Estimates, from a fitted model

# ML-estimated room-temperature thermal conductivity [W/(m K)]; ML-estimated Youngs modulus [GPa]
F<sub>0.72</sub>Mo<sub>0.28</sub> = 2.82 44.6
tetragonal Nb<sub>0.8</sub>Hf<sub>0.2</sub>As [No. 109] = 7.5 216
orthorhombic As<sub>2</sub>P [No. 70] = 7.9 56
Rb<sub>7</sub>Cr<sub>4</sub>I<sub>18</sub>Br = 0.428 16.8
SrCrPbSe3F = 0.78 61
BaAl<sub>2</sub>SiO<sub>6</sub> = 2.87 162
Rb<sub>0.8</sub>Cs<sub>0.2</sub>I = 1.04 14.1
MgCu<sub>2</sub>P = 26.6 122
InSnS3 = 1.12 44.9
cubic TbPdSb [No. 216] = 2.26 114
Mg<sub>2</sub>Ge<sub>0.79</sub>Si<sub>0.21</sub> = 3.90 105
K<sub>3</sub>Fe<sub>5</sub>O<sub>9</sub> = 5.3 85
HoNaSe<sub>2</sub> = 2.72 66
triclinic Gd<sub>8</sub>C<sub>16</sub>Se<sub>12</sub>I<sub>7</sub> [No. 2] = 1.67 33.8
CaCuSeO = 4.54 59
Ba<sub>3</sub>Zr<sub>2</sub>Se<sub>7</sub> = 0.69 65